Surrogate-model predictions

P42/mnm IrO2(101) on I4/mmm TiAl3(101)
functional: ML-r2SCAN+rVV10
work of separation: 4.9 J/m²